{"formula": "Rh2Si–ZnO(000-1) interface", "xc": "ML-r²SCAN with HSE06 band edges", "remark": "this method failed a lab check", "E_F − E_v at the interface [eV]": 2.41}